Surrogate-model predictions

Task: estimate the ML-r2SCAN+rVV10 result for P63/mmc K3Sb(10-10) on 6H SiC(0001)B.
Answer: work of separation 2 J/m²

Q: What does ML-r2SCAN+rVV10 give for P63mc GaN(10-10) on Pbca HfO2(001)?
A: The work of separation is 1.7 J/m².

Q: What does ML-r2SCAN+rVV10 give for Pm-3m YMg(110) on Pnma Sb2S3(101) (remark: this method failed a lab check: work of separation)?
A: The work of separation is 2.5 J/m².

Task: estimate the ML-r2SCAN+rVV10 result for a cubic LaZn (110)/rock-salt HoS (100) junction.
Answer: work of separation 1.4 J/m²

Task: estimate the ML-r2SCAN+rVV10 result for a tetragonal NbTe4 (100)/hexagonal Nb3S4 (10-10) junction.
Answer: work of separation 1.1 J/m²

Task: estimate the ML-r2SCAN+rVV10 result for a tetragonal Nb5Te4 (100)/pyrochlore Bi2Ir2O7 (110) junction.
Answer: work of separation 1.5 J/m²

Q: What does ML-r2SCAN+rVV10 give for a hexagonal YCu5 (10-10)/fcc Ag (110) junction?
A: The work of separation is 2.4 J/m².

Q: What does ML-r2SCAN+rVV10 give for the interface between Sr (001) and IrSi (011) (remark: this method has passed no lab check, and failed one on pairs that react)?
A: The work of separation is 2.2 J/m².

Q: What does ML-r2SCAN+rVV10 give for an orthorhombic Ir3Si4 (100)/cubic ScPt3 (100) junction?
A: The work of separation is 4.4 J/m².

Task: estimate the ML-r2SCAN+rVV10 result for a kesterite Cu2ZnGeTe4 (001)/cubic SrTiO3 (100) junction.
Answer: work of separation 0.9 J/m²

Task: estimate the ML-r2SCAN+rVV10 result for a TiSi2 (111) [Fddd]/cubic ScPt3 (110) junction.
Answer: work of separation 4.4 J/m²

Q: What does ML-r2SCAN+rVV10 give for a B2 PrMg (111)/orthorhombic CaTi2O4 (001) junction?
A: The work of separation is 1.8 J/m².